compound, symmetry, system, theory, remark, result
Zr3TiO8, I-42m, "Mn on Zr's site, in the growth that favours it most", ML-r²SCAN with HSE06 band edges, further charges may be stable, formation energy for EF in the middle of the band gap 0.9 eV
Pt₃HfO₈, R3̄m, -, ML-HSE06, -, predicted bandgap energy 3.3 eV
AuGe₃₂Si₃₁, P4̄3m, -, ML-r2SCAN, -, predicted bandgap energy 0.0 eV
TiSi₂ (111) (C54 type) with an In (101) overlayer, -, -, ML-r²SCAN+rVV10, this method failed a lab check, reversible work per unit area to separate the interface into two free surfaces 1.3 J m⁻²
Ti₃Si, I4̄, (110) surface, ML-r2SCAN, -, r²SCAN ΔE_ads(N) -2.8 eV
P in Mo at 800 K, -, -, ML-r2SCAN, -, free energy change per solute atom on segregation from the bulk to grain boundaries -1.8 eV
monolayer SnSe2 on AuAl2(111), -, -, ML-r²SCAN+rVV10 with HSE06 band edges, this method failed a lab check, electron Schottky barrier 0.1 eV
Co₃Al/a-ZrO₂, -, -, ML-r2SCAN, a learned potential made the glass, work of separation W_sep without relaxation 2.1 J m⁻²
NiCoSnO5, P-1, -, "ML-r²SCAN+U, with HSE06's ε∞", -, static k value 14
GaSb/In0.875Al0.125As on AlAs0.875Sb0.125(110), -, -, ML-HSE06+SOC, this method failed a lab check, VBM of GaSb relative to In₀.₈₇₅Al₀.₁₂₅As 0.8 eV
amorphous Al92Sc8 oxide, -, -, ML-r2SCAN, a learned potential made the glass, predicted energy gap including band tails 4.2 eV
LiMoO₂, P2₁, "V_O⁰ center, oxygen chemical potential at its upper limit", ML-r²SCAN+U, -, formation energy E_f 5.2 eV
a-Sr₀.₆Hf₀.₄O₁.₄/InGaP₂ interface, -, -, ML-r²SCAN with hybrid band edges, a learned potential made the glass; this method failed a lab check, electron barrier height 1.7 eV
interface of Sr₀.₅Ba₀.₅HfO₃ with CaSn₀.₂₅Zr₀.₇₅O₃ grown on Sr₀.₅Ca₀.₅Zr₀.₅Ti₀.₅O₃(001), -, -, an ML model of a dielectric-dependent hybrid+SOC, this method failed a lab check, CBM of CaZr₀.₇₅Sn₀.₂₅O₃ relative to Ba₀.₅Sr₀.₅HfO₃ 0.5 eV
Sr₃WN₄, Pmn2₁, Ti_W center, ML-DD-RSH-CAM, further charges may be stable, (0/-) defect level above the top of the valence band 1.7 eV
CoBa₂, Fd3̄m, -, "ML-r²SCAN, quasi-harmonic to first order", -, mean linear thermal expansion coefficient at 300 K from r2SCAN 19 ppm/K
AgTeO2F, P21/m, -, ML-r²SCAN+rVV10, without LO-TO splitting, top zone-centre optical mode 728 cm^-1
Ba₃TlHgF₉, I4/mmm, -, ML-HSE06, -, optical dielectric constant 2.5
Cr4Fe6BRu, P1, -, ML-r2SCAN, -, bulk modulus K 154 GPa
Al21Zn3Ag2Pd4, P-3m1, -, ML-r2SCAN, -, plasma frequency ωp 4.8 eV
BiXeF₉, P1̄, (010) surface, ML-r²SCAN+rVV10, -, valence band maximum below the vacuum level 9.9 eV
Cd₂Zn₃O₅, Pmn2₁, -, ML-r2SCAN, -, predicted bandgap energy 0.4 eV
V₂H deposited on ZnO (0001̄), -, -, ML-r²SCAN with HSE06 band edges, this method failed a lab check, electron Schottky barrier 0.1 eV
Pm-3n Nb3Au(111) on P63/mmc InGaO3(0001), -, -, ML-r²SCAN+rVV10, this method failed a lab check, work per unit area to separate the interface into two free surfaces 3.3 J m⁻²